Crystal  Method  Shortest interatomic distance across the interface [Å]
AlSb(110) covered by Pd13Te3(111)  ML-r2SCAN+rVV10  2.43
Cu3NbS4(110) covered by Mo3Ga(100)  ML-r2SCAN+rVV10  2.35